According to ML-r²SCAN+U, UWO4 in No. 109 has a predicted band gap of 0.67 eV. According to ML-r2SCAN meta-GGA, Ta2Co3Si in P63/mmc has a bulk modulus B of 262 GPa. According to ML-r²SCAN, quasi-harmonic to first order, Rb3KLi2Fe2F12 in Pn-3m has an average linear CTE at 300 K (r2SCAN) of 36.3 ppm/K. According to ML-r2SCAN meta-GGA, the (0001) facet of potassium bismuth disulfide in No. 166 has an ionization potential (IP) of 2.43 eV. At the ML-r2SCAN meta-GGA level, Mg3ZnO4 in P-43m shows an ε_inf of 3.06. According to an ML model of an optimally tuned hybrid with spin-orbit coupling, Ba2ZnSi2O7 in No. 15 has a predicted band gap of 7.48 eV. According to ML-r2SCAN meta-GGA, the (11-22) facet of Ca5Bi3 in No. 193 has a workfunction of 3.17 eV. At the ML model of the study of a defect (r²SCAN+rVV10, against HSE06's band edges) level, B replacing C (B_{C}) in diberyllium carbide in No. 225 (remark: further charges may be stable) shows a defect formation energy E_f (E_F at midgap, most favorable chemical potentials) of 0.64 eV. At the ML-r2SCAN meta-GGA level, Be2PN3 in No. 36 shows a bulk modulus B of 231 GPa. At the ML-r2SCAN meta-GGA level, Pd3Mo in No. 225 shows a ρ(300 K) of 21.4 micro-ohm cm. At the ML-r2SCAN meta-GGA level, the (110) facet of ScMgCuAg in No. 216 shows an energy of adsorption of H2O (r²SCAN meta-GGA) of -0.94 eV. According to ML-QSGW, Na3Cr2P3S12 in No. 14 has a predicted band gap of 4.19 eV. According to ML-r2SCAN meta-GGA, Sb4GeS8 in P42/m (at 300 K) has a lattice thermal conductivity without isotope scattering of 0.88 W/mK. According to ML-r2SCAN meta-GGA, amorphous Sn20La7S73 (remark: a learned potential made the glass) has a static dielectric constant ε_0 of 12.6. According to ML-r2SCAN meta-GGA, HfTa2Pd9 in No. 139 has a formation energy per atom of -0.58 eV per atom. According to ML-HSE06 hybrid DFT, sodium vanadium trioxide in No. 63 has a predicted band gap of 4.59 eV. At the ML-r2SCAN meta-GGA level, the (111) surface of Zr8OP2 in Fddd shows a workfunction of 3.32 eV. At the ML-r²SCAN with HSE06's shift level, amorphous Ge17Se43S40 (remark: a learned potential made the glass; this method failed a lab check) shows a predicted Tauc gap energy E_T of 1.96 eV. At the ML-r2SCAN meta-GGA level, Ti6MnIn2 in No. 189 shows a bulk modulus B of 100 GPa. At the ML-HSE06 hybrid DFT level, the (100) facet of KVOF4 in No. 14 (from the bulk band edges) shows an ionization potential (IP) of 9.39 eV. At the ML-r²SCAN+rVV10 level, InAs2Te4 in R-3m shows a bulk modulus B of 38.1 GPa. According to ML-HSE06 hybrid DFT, LiSrGaO3 in No. 12 has a static dielectric constant ε_0 of 11.9. According to ML-r2SCAN meta-GGA, NaLa3ZnOsO8 in P4/mmm (remark: without LO-TO splitting) has a top zone-centre optical mode of 701 cm-1. According to an ML model of a learned potential, amorphous Si0.76Ti0.24O1.455N0.364 has a ρ_mass of 2.68 g cm⁻³.